Machine-learning estimates, not calculations

According to ML-estimated hybrid DFT (HSE06), Ni on C's site next to a vacancy of Si in 4H-SiC (space group P63mc) has a binding energy (positive if they attract) (Fermi level at the valence band's top) of 4.73 eV. According to ML-estimated hybrid DFT (HSE06), the Al-Te pair (Al_Ga–Te_Sb) in GaSb has a binding energy (positive if they attract) (Al_Ga(0) + Te_Sb(+1) → Al_Ga–Te_Sb(+1)) of 0.06 eV. According to ML-estimated hybrid DFT (HSE06), the Co-Li pair (Co_i–Li_i) in monoclinic Ga2O3 has a binding energy (positive if they attract) (Co_i(+2) + Li_i(+1) → Co_i–Li_i(+3)) of -0.68 eV. According to estimated hybrid DFT (HSE06), the Sb-Li pair (Sb_Si–Li_i) in Si has a binding energy (positive if they attract) (between neutral defects) of -0.1 eV. According to ML-hybrid DFT (HSE06), the Mg-P pair (Mg_B–P_N) in h-BN has a binding energy (positive if they attract) (Mg_B(-1) + P_N(0) → Mg_B–P_N(-1)) of 0.13 eV. At the surrogate hybrid DFT (HSE06) level, the C-Cu pair (C_i–Cu_i) in diamond (C) shows a binding energy (positive if they attract) (Fermi level at the valence band's top) of 1.11 eV. According to ML-estimated hybrid DFT (HSE06), the Li-S pair (Li_In–S_P) in InP has a binding energy (positive if they attract) (Fermi level at the valence band's top) of 0.65 eV. According to ML-hybrid DFT (HSE06), the Ta-N pair (Ta_Al–N_i) in α-Al2O3 (space group R-3c, no. 167) has a binding energy (positive if they attract) (Ta_Al(+2) + N_i(0) → Ta_Al–N_i(+2)) of 0.53 eV. At the surrogate hybrid DFT (HSE06) level, interstitial Ga next to interstitial O in wurtzite GaN (space group P63mc) shows a binding energy (positive if they attract) (between neutral defects) of 2.78 eV. According to surrogate hybrid DFT (HSE06), the P-P pair (P_Ga–P_Zn) in monoclinic InGaZnO4 (space group P2/m, no. 10) (ordered alloy) has a binding energy (positive if they attract) (Fermi level at the conduction band's bottom) of 0.5 eV. According to ML-estimated hybrid DFT (HSE06), the C-Na pair (C_i–Na_i) in cubic Sc2O3 has a binding energy (positive if they attract) (C_i(0) + Na_i(+1) → C_i–Na_i(+1)) of 0.34 eV. At the ML-estimated hybrid DFT (HSE06) level, the Cl-Zr pair (Cl_O–Zr_Be) in wurtzite BeO shows a binding energy (positive if they attract) (Cl_O(+1) + Zr_Be(+1) → Cl_O–Zr_Be(+2)) of -0.22 eV. According to surrogate hybrid DFT (HSE06), the Mo-Ta pair (Mo_Hf–Ta_Hf) in monoclinic HfO2 has a binding energy (positive if they attract) (between neutral defects) of 0.23 eV. According to ML-estimated hybrid DFT (HSE06), the Si-Sn pair (Si_Hf–Sn_Hf) in tetragonal HfSiO4 (space group I4_1/amd, no. 141) has a binding energy (positive if they attract) (Si_Hf(+1) + Sn_Hf(0) → Si_Hf–Sn_Hf(+1)) of 0.12 eV. At the surrogate hybrid DFT (HSE06) level, the Cd-Hf pair (Cd_Mg–Hf_Mg) in MgO shows a binding energy (positive if they attract) (Fermi level at mid-gap) of 0.12 eV. At the ML-estimated hybrid DFT (HSE06) level, the Ag-O pair (Ag_Ga–O_P) in GaP shows a binding energy (positive if they attract) (Ag_Ga(-1) + O_P(+1) → Ag_Ga–O_P(0)) of 1.36 eV.